All values below are estimates from a machine-learned model of what the named method would give, not calculations or measurements. Some random noise has been added.

Estimated r2SCAN predicts the best-site segregation energy (interface minus semiconductor interior) for the vanadium interstitial at the junction of Ru and Ge(001) (remark: an idealized interface) to be -2.75 eV.
For a single C atom replacing Si at the buried interface of Pt2Si-covered SiGe(110) (remark: an idealized interface), the estimated r2SCAN interface segregation energy (referenced to the dopant inside the semiconductor, negative if the best interface site attracts it) is 0.7 eV.
Next is an interface between Sb and Si(111) containing N on a host lattice site (remark: an idealized interface), where estimated r2SCAN puts the bulk-to-interface transfer energy (dopant energy at the best interface site minus that in the semiconductor) at about -1.16 eV.
In estimated r2SCAN, the bulk-to-interface transfer energy (dopant energy at the best interface site minus that in the semiconductor) associated with Sb on the Ge sublattice at the interface of GdSi2 on Ge(001) (remark: an idealized interface) is -1.3 eV.
For H at an interstitial site at an interface site in the Ni3Ge/SiGe(001) stack (remark: an idealized interface), the estimated r2SCAN bulk-to-interface transfer energy (dopant energy at the best interface site minus that in the semiconductor) is about -1.2 eV.
When TaPt2 on Si(001) with substitutional Zn on the Si site at the interface (remark: an idealized interface) is treated with estimated r2SCAN, the solute segregation energy (energy with the dopant at its preferred interface site less that with it in the semiconductor) is about -2.2 eV.
Estimated r2SCAN predicts the interfacial segregation energy (energy at the preferred interface site, taking the semiconductor interior as zero) for one Ag atom in an interstitial position in the interfacial region of amorphous Zr0.7La0.3O1.85/Si(001) (remark: an idealized interface; a learned potential made the glass) to be about -0.57 eV.
For the energy of segregation (dopant at the optimal interface site minus dopant in the semiconductor) of interstitial Mo at the SiGe(001) face beneath a layer of Hf (hcp) (remark: an idealized interface), estimated r2SCAN yields -3.5 eV.
Within the estimated r2SCAN approximation, the dopant segregation energy for PtSi on Ge(111) with Ti at an interstitial site at the interface (remark: an idealized interface) takes the value -2.1 eV.
Applied to the Ca5Ge3 (relaxed from COD 1525750)/SiGe(110) heterointerface hosting the Zn interstitial (remark: an idealized interface), estimated r2SCAN gives the interfacial segregation energy as about -2.5 eV.
Result for an interface between Y3Si5 (AlB2 type with ordered vacancies) and Ge(111) containing substitutional In (remark: an idealized interface), estimated r2SCAN level, bulk-to-interface transfer energy (dopant energy at the best interface site minus that in the semiconductor): -0.60 eV.
The table lists the estimated r2SCAN dopant segregation energy (positive if the dopant prefers the semiconductor interior to every interface site) for Mo at an interstitial site in the interfacial region of Be5Au (relaxed from COD 1510596)/Si(110) (remark: an idealized interface) as -1.3 eV.
At the estimated r2SCAN level, the interfacial segregation energy for an extra Ru atom between lattice sites at the plane of contact between amorphous Hf0.7Al0.3O1.59N0.18 and SiGe(001) (remark: an idealized interface; a learned potential made the glass) is -0.1 eV.
Result for the Pd2Ge/Ge(111) heterointerface hosting As on the Ge sublattice (remark: an idealized interface), estimated r2SCAN level, minimum segregation energy (interface minus semiconductor interior, at the most favourable site): about -0.86 eV.
For substitutional Sb on the Si site placed at the NiGe-on-Si(110) interface (remark: an idealized interface), the interface segregation energy (lowest-energy interface site minus semiconductor bulk site) at the estimated r2SCAN level of theory is -0.75 eV.
